hexagonal NaMo2N3 [P63/mmc]; ML-r2SCAN+rVV10; spectral extent of optical hyperbolicity 0.098 eV
orthorhombic WZnAl2 [Pmn21]; ML-r2SCAN; spectral extent of optical hyperbolicity 0.000 eV
rhombohedral Sc2ZrTe [R3m]; ML-r2SCAN; spectral extent of optical hyperbolicity 0.000 eV
NiZr4S8 [Pca21]; ML-r2SCAN; spectral extent of optical hyperbolicity 0.000 eV
rhombohedral Y7Mg22 [R3m]; ML-r2SCAN; spectral extent of optical hyperbolicity 0.000 eV
hexagonal DyPt4Mg4 [P63/mmc]; ML-r2SCAN; spectral extent of optical hyperbolicity 0.000 eV
tetragonal Hf2Rh2Sn [P4/mbm]; ML-r2SCAN; spectral extent of optical hyperbolicity 0.000 eV
HfGeAs [P4/nmm]; ML-r2SCAN; spectral extent of optical hyperbolicity 0.003 eV
trigonal Ta3Co2Sb2 [P3m1]; ML-r2SCAN; spectral extent of optical hyperbolicity 0.000 eV
ErMgPdAl [Amm2]; ML-r2SCAN; spectral extent of optical hyperbolicity 0.000 eV
monoclinic Sr2Ru2Cr3 [C2/m]; ML-r2SCAN; spectral extent of optical hyperbolicity 0.000 eV
tetragonal AgSi2 [I4/mcm]; ML-r2SCAN; spectral extent of optical hyperbolicity 0.001 eV
HfNiB2 [Amm2]; ML-r2SCAN; spectral extent of optical hyperbolicity 0.001 eV
orthorhombic Sr2Ir9Ga16 [Immm]; ML-r2SCAN; spectral extent of optical hyperbolicity 0.000 eV
tetragonal Sr2La4In24Au3 [P4/mmm]; ML-r2SCAN; spectral extent of optical hyperbolicity 0.000 eV
tetragonal Y2NiRhH2O2 [P-4m2]; ML-r2SCAN; spectral extent of optical hyperbolicity 0.696 eV
NiGaSe4 [C2/m]; ML-r2SCAN+rVV10; spectral extent of optical hyperbolicity 0.000 eV
Y6C2AsSn3 [C2/m]; ML-r2SCAN; spectral extent of optical hyperbolicity 0.078 eV
tetragonal CrMgGa [I4mm]; ML-r2SCAN; spectral extent of optical hyperbolicity 0.001 eV
SrTi6V8Sn5Mo4 [C2/m]; ML-r2SCAN; spectral extent of optical hyperbolicity 0.000 eV
Ti6SnC4 [Cmcm]; ML-r2SCAN; spectral extent of optical hyperbolicity 0.000 eV
tetragonal NiIrSn4 [P4/mmm]; ML-r2SCAN; spectral extent of optical hyperbolicity 0.000 eV
Sr2RhMg2 [C2/m]; ML-r2SCAN; spectral extent of optical hyperbolicity 0.000 eV
ZnRh3Al2 [P4/mmm]; ML-r2SCAN; spectral extent of optical hyperbolicity 0.000 eV